However they are worded, all statements below give machine-learned estimates of the named method's results, not calculations or measurements. Some random noise has been added.

Density functional theory with ML-r2SCAN+rVV10 puts the relaxed adhesion energy (work per area to split the interface, minimized over which surface keeps the impurity) for an interface holding an amount of F equivalent to 0.33 ML between In(101) and La-ended X1 oxyorthosilicate-type La2SiO5(010) (remark: this method failed a lab check: a work of adhesion's change between two substrates) at 1.3 J/m2.
The ML-r2SCAN number for the relaxed separation energy per unit area of the Pt(001)/WO3(010) (monoclinic tungsten trioxide structure) stack with B at 0.88 monolayer coverage between the layers (remark: not checked against measurements) is about 0.7 J/m².
The impurity-modified work of separation that ML-r2SCAN assigns to a layer of Ta(110) on a substrate of rock salt-type TiN(001) with S at a coverage of 0.17 ML sandwiched between them (remark: not checked against measurements) is 0.5 J/m2.
System: an interface holding 7.6 atoms/nm² of Si between Ir(111) and β-YF3-type YF3(111) (remark: this method failed a lab check: a work of adhesion's change between two substrates); functional: ML-r2SCAN+rVV10; interfacial work of separation: 0.52 J/m2.
When Sn(100) deposited over 12.2 atoms/nm² of H on LiNbO3(11-20) (lithium niobate structure) (remark: not checked against measurements) is treated with ML-r2SCAN, the impurity-modified work of separation is about 0.01 J/m2.
The entry for the Os(0001)/B-ended aluminium diboride-type NbB2(0001) interface with C at an areal density of 8.6 nm^-2 (remark: not checked against measurements) records the ML-r2SCAN relaxed separation energy per unit area as 2.26 J/m2.
With ML-r2SCAN, the relaxed interfacial work of separation for the Pd(001)-on-RuO2(110) (rutile structure) interface carrying S at 0.85 monolayer coverage (remark: not checked against measurements) is 0.63 J/m2.
Applied to the Sb(0001)/C-ended ζ-Fe2N-type W2C(110) interface after the addition of 0.75 ML of F (remark: not checked against measurements), ML-r2SCAN gives the work of separation as 0.2 J/m².
Entry for the Ta(110)-on-tetragonal zirconia-type HfO2(001) interface carrying 5.2 atoms of P per square nanometre (remark: not checked against measurements): ML-r2SCAN work of separation after relaxation = 0.83 J/m².
Q: What is the ML-r2SCAN relaxed separation work (lower of the values for leaving the impurity on the film or on the substrate) for the TiN(001)/Mo5Si3(101) (W5Si3 structure) junction incorporating a sheet density of 2.9e14 Zr atoms per cm² (remark: not checked against measurements)? A: about 1.46 J/m2.
Based on ML-r2SCAN, the work of separation for an interface holding B impurities at 1.3e15 cm⁻² between W(110) and Co-ended CoSi(111) (FeSi structure) (remark: not checked against measurements) is estimated at 3.0 J/m².
ML-r2SCAN+rVV10 | Au(001) bonded to B-ended NbB2(0001) (aluminium diboride structure) with 0.83 ML of H in between (remark: this method has passed no lab check, and failed one on pairs that react) | relaxed work of separation (cost per unit area of detaching the film, with the impurity on the more favourable face) | 0.9 J/m²
For a system consisting of the In(101)/fluorite-type CoSi2(110) junction incorporating C at a coverage of 1.40 ML (remark: this method has passed no lab check, and failed one on pairs that react), the ML-r2SCAN+rVV10 work of adhesion (energy per area to part the interface into relaxed surfaces, leaving the impurity where the energy is lower) is 1.6 J/m².
Result for the In(101)/rock salt-type VC(110) junction incorporating H at an areal density of 13.1 nm^-2 (remark: this method has passed no lab check, and failed one on pairs that react), ML-r2SCAN+rVV10 level, relaxed separation energy per unit area: 0.9 J/m².
Applied to Ru(0001) in contact with LaAlO3(10-14) (rhombohedral perovskite structure) across an interface containing Al impurities at 8.2e14 cm⁻² (remark: this method failed a lab check: a work of adhesion's change between two substrates), ML-r2SCAN+rVV10 gives the relaxed film-substrate work of separation as 1.9 J/m2.
Evaluating the relaxed separation work for an interface holding Cr impurities at 4.8e14 cm⁻² between Sb(0001) and La2SiO5(100) (X1 oxyorthosilicate structure) (remark: this method failed a lab check: a work of adhesion's change between two substrates) with ML-r2SCAN+rVV10 gives about 0.5 J/m².
Evaluating the relaxed work of separation for TiSi-ended Ti5Si3(10-11) (Mn5Si3 structure) covered first with Al at a coverage of 0.33 ML and then with W(110) (remark: not checked against measurements) with ML-r2SCAN gives 3.6 J/m².
Question: For an interface holding B at 1/3 monolayer coverage between Mo(110) and polar orthorhombic hafnia-type ZrO2(210) (remark: this method failed a lab check: a work of adhesion's change between two substrates), what is the relaxed film-substrate work of separation in ML-r2SCAN+rVV10? Answer: 1.97 J/m².
